Estimates from a network trained on simulations for known or invented materials

When monoclinic Ti2Ta2NbC5 (C2/m) is calculated with ML-DFT-r2SCAN, the room-temperature resistivity is 20.2 μΩ·cm.

When ε-GaSe(0001) grown on Au(100) is calculated with ML-r2SCAN+rVV10 (remark: this method failed a lab check), the work of separation is 0.65 J/m².

We ran ML-r2SCAN+rVV10 on amorphous As4P2S4W90 (remark: a learned potential made the glass) and found that its material density is 16.64 g/cm^3.

When SrPdAlSi2 (I-4m2) is calculated with ML-DFT-r2SCAN, the estimated VBM–CBM gap is 0.00 eV.